ML estimates for possibly hypothetical materials (not calculations).

## orthorhombic AlRhCd [Cmcm, no. 63]
ML-r2SCAN results
estimated band-gap energy (incl. SOC): 0.00 eV

## La2Ni5GaB2 [P4/mbm]
ML-r2SCAN results
lowest of the three principal unscreened plasma energies: 2.85 eV

## MgSc4NiO12 [P2/c]
ML-r²SCAN+U results
E(lowest non-FM order) − E(FM): -2 meV per magnetic atom

## AlVCo [Amm2]
ML-r2SCAN results
imaginary part of the interband dielectric function at 1 eV: 40.8